Estimates, from a fitted model

For each compound: ML-estimated formation enthalpy [eV/atom]; ML-estimated modulus of rigidity [GPa]; ML-estimated mean atomic volume [Å³/atom]; ML-estimated incompressibility [gigapascals]
ScRu5 is -0.10 98 15.09 232
Mo<sub>1.4</sub>Pt<sub>0.6</sub> is -0.17 106 15.36 298
CuV<sub>0.74</sub>Co<sub>1.26</sub>Te<sub>4</sub> (Fd-3m) is -0.27 21.0 22.4 53
Ca<sub>5</sub>Mg<sub>24</sub> is -0.06 20.6 26.8 32.8
InFe is 0.02 42.1 17.48 84
Hf<sub>0.3</sub>Zr<sub>0.7</sub>Ru is -0.77 90 17.09 194
K2SeSO6 is -1.70 11.9 16.12 21.8
Rb<sub>8</sub>Ce<sub>2</sub>ReCl<sub>18</sub> is -2.18 7.7 32.3 17.3